# Predictions of a model fitted to DFT for possibly hypothetical materials (not calculations)

When glassy hafnium zirconium aluminum oxide (Zr/(Hf+Zr+Al) = 0.24, Al/(Hf+Zr+Al) = 0.1) is calculated with ML-r²SCAN with HSE06's shift (remark: a learned potential made the glass; this method failed a lab check), the predicted band gap energy by the Tauc method is 5.3 eV. We ran ML-r²SCAN with HSE06's shift on glassy aluminum titanium niobium zirconium oxide (Ti/(Al+Ti+Nb+Zr) = 0.27, Nb/(Al+Ti+Nb+Zr) = 0.16, Zr/(Al+Ti+Nb+Zr) = 0.14) (remark: a learned potential made the glass; this method failed a lab check) and found that its predicted band gap energy by the Tauc method is 4.3 eV. We ran ML-r²SCAN with HSE06's shift on amorphous Ga17Sn36Se47 (remark: a learned potential made the glass; this method failed a lab check) and found that its predicted band gap energy by the Tauc method is 0.7 eV. When glassy SiAlON (22.7 at.% Si, 16.5 at.% Al, 41.9 at.% O and 18.8 at.% N) is calculated with ML-r²SCAN with HSE06's shift (remark: a learned potential made the glass; this method failed a lab check), the predicted band gap energy by the Tauc method is 5.5 eV. When glassy tantalum magnesium hafnium oxide (Mg/(Ta+Mg+Hf) = 0.15, Hf/(Ta+Mg+Hf) = 0.05) is calculated with ML-r²SCAN with HSE06's shift (remark: a learned potential made the glass; this method failed a lab check), the predicted band gap energy by the Tauc method is 4.7 eV. We ran ML-r²SCAN with HSE06's shift on glassy titanium zirconium tantalum oxide (Zr/(Ti+Zr+Ta) = 0.29, Ta/(Ti+Zr+Ta) = 0.17) (remark: a learned potential made the glass; this method failed a lab check) and found that its predicted band gap energy by the Tauc method is 4.2 eV. When glassy bismuth lead aluminum oxide (Pb/(Bi+Pb+Al) = 0.29, Al/(Bi+Pb+Al) = 0.24) is calculated with ML-r²SCAN with HSE06's shift (remark: a learned potential made the glass; this method failed a lab check), the predicted band gap energy by the Tauc method is 3.1 eV. When glassy aluminum hafnium zirconium oxide (Hf/(Al+Hf+Zr) = 0.36, Zr/(Al+Hf+Zr) = 0.21) is calculated with ML-r²SCAN with HSE06's shift (remark: a learned potential made the glass; this method failed a lab check), the predicted band gap energy by the Tauc method is 5.5 eV. When glassy Ge–As–Te–Se (49 at.% Ge, 9 at.% As, 16 at.% Te and 26 at.% Se) is calculated with ML-r²SCAN with HSE06's shift (remark: a learned potential made the glass; this method failed a lab check), the predicted band gap energy by the Tauc method is 0.5 eV. When glassy magnesium aluminum oxide (Al/(Mg+Al) = 0.16) is calculated with ML-r²SCAN with HSE06's shift (remark: a learned potential made the glass; this method failed a lab check), the predicted band gap energy by the Tauc method is 4.3 eV. We ran ML-r²SCAN with HSE06's shift on glassy silicon lanthanum barium oxide (La/(Si+La+Ba) = 0.13, Ba/(Si+La+Ba) = 0.05) (remark: a learned potential made the glass; this method failed a lab check) and found that its predicted band gap energy by the Tauc method is 6.6 eV. We ran ML-r²SCAN with HSE06's shift on glassy In–Ge–Sb–Se (12 at.% In, 19 at.% Ge, 41 at.% Sb and 28 at.% Se) (remark: a learned potential made the glass; this method failed a lab check) and found that its predicted band gap energy by the Tauc method is 0.3 eV. When glassy strontium tin oxide (Sn/(Sr+Sn) = 0.47) is calculated with ML-r²SCAN with HSE06's shift (remark: a learned potential made the glass; this method failed a lab check), the predicted band gap energy by the Tauc method is 3.2 eV. We ran ML-r²SCAN with HSE06's shift on amorphous La61Ti30Ta9 oxide (remark: a learned potential made the glass; this method failed a lab check) and found that its predicted band gap energy by the Tauc method is 4.7 eV. We ran ML-r²SCAN with HSE06's shift on glassy silicon lithium oxide (Li/(Si+Li) = 0.16) (remark: a learned potential made the glass; this method failed a lab check) and found that its predicted band gap energy by the Tauc method is 7.4 eV. When glassy gallium lanthanum oxide (Ga₀.₆₆La₀.₃₄O₁.₅) is calculated with ML-r²SCAN with HSE06's shift (remark: a learned potential made the glass; this method failed a lab check), the predicted band gap energy by the Tauc method is 4.4 eV.